Compound & Method & GB segregation free energy [eV] \\
\hline
iodine in copper at 400 K & ML-r2SCAN & -1.32 \\
Ti in Pt at 550 K & ML-r2SCAN & 0.01 \\
antimony in tantalum at 900 K & ML-r2SCAN & -0.67 \\
arsenic in tantalum at 500 K & ML-r2SCAN & -1.44 \\